Estimates for ideal, clean interfaces

## Pmmn RuB2(110) on P4/nmm BiOI(001)
estimated r2SCAN+rVV10 results
remark: this method failed a lab check: work of separation
work of interfacial separation: 0.4 J/m^2

## HfW2(111) grown on ZrRh3(111)
estimated r2SCAN+rVV10 results
work of interfacial separation: 5.5 J/m^2

## P63/mmc Os(10-11) on Pnma HfSi(210)
estimated r2SCAN+rVV10 results
work of interfacial separation: 5.3 J/m^2

## Fm-3m Al(100) on Fm-3m CaF2(111)
estimated r2SCAN+rVV10 results
remark: this method failed a lab check: work of separation
work of interfacial separation: 0.3 J/m^2

## VN(100) grown on ZrB12(110)
estimated r2SCAN+rVV10 results
work of interfacial separation: 2.4 J/m^2

## Mg(0001) grown on BaMgF4(010)
estimated r2SCAN+rVV10 results
remark: this method failed a lab check: work of separation
work of interfacial separation: 0.3 J/m^2

## FeRh(111) grown on Co2Al9(101)
estimated r2SCAN+rVV10 results
work of interfacial separation: 3.8 J/m^2

## Pnnm CuSe2(001) on Fddd Ag2SeO4(001)
estimated r2SCAN+rVV10 results
remark: this method failed a lab check: work of separation
work of interfacial separation: 0.7 J/m^2

## Ba2Nb5O9(001) grown on TiB(001)
estimated r2SCAN+rVV10 results
work of interfacial separation: 3.5 J/m^2

## IrO2(110) grown on Ir2Si(001)
estimated r2SCAN+rVV10 results
work of interfacial separation: 2.5 J/m^2

## Ti3AlN(110) grown on SnO2(100)
estimated r2SCAN+rVV10 results
remark: this method failed a lab check: work of separation
work of interfacial separation: 4.7 J/m^2

## KPrO2(10-14) grown on BaTiF6(10-10)
estimated r2SCAN+rVV10 results
work of interfacial separation: 0.6 J/m^2

## LiC(101) grown on AgScSe2(10-10)
estimated r2SCAN+rVV10 results
work of interfacial separation: 0.4 J/m^2

## CuGaO2(01-12) grown on PbClF(001)
estimated r2SCAN+rVV10 results
work of interfacial separation: 0.4 J/m^2

## I4/mmm Ca4P2O(001) on P3121 BeF2(10-11)
estimated r2SCAN+rVV10 results
work of interfacial separation: 0.9 J/m^2

## interface between Pb(001) and HfO2(−111) (baddeleyite structure)
estimated r2SCAN+rVV10 results
remark: this method failed a lab check: a work of adhesion's change between two substrates
work of separation (WoS): 0.5 J/m^2

## Mo5Si3(100) grown on Tb(0001)
estimated r2SCAN+rVV10 results
work of interfacial separation: 3.7 J/m^2

## Nb(110) grown on W5Si3(100)
estimated r2SCAN+rVV10 results
work of interfacial separation: 3.5 J/m^2

## AuZn(100) grown on SrMg2N2(10-11)
estimated r2SCAN+rVV10 results
remark: this method failed a lab check: work of separation
work of interfacial separation: 1.4 J/m^2

## Pm-3m ThRh3(110) on F-43m AlAs(100)
estimated r2SCAN+rVV10 results
remark: this method failed a lab check: work of separation
work of interfacial separation: 3.5 J/m^2

## interface between TiAl(101) and MgWO4(−111) (wolframite type)
estimated r2SCAN+rVV10 results
remark: this method failed a lab check: a work of adhesion's change between two substrates
work of separation (WoS): 1.6 J/m^2

## Cmcm NiB(111) on F-43m LiZnP(110)
estimated r2SCAN+rVV10 results
remark: this method failed a lab check: work of separation
work of interfacial separation: 1.3 J/m^2

## Ta(110) on Nb2C(01−11) (anti-CdI2 structure)
estimated r2SCAN+rVV10 results
remark: this method has passed no lab check, and failed one on pairs that react
work of separation (WoS): 4.4 J/m^2

## interface between Ca(001) and HfO2(101) (tetragonal zirconia structure)
estimated r2SCAN+rVV10 results
remark: this method failed a lab check: a work of adhesion's change between two substrates
work of separation (WoS): 1.2 J/m^2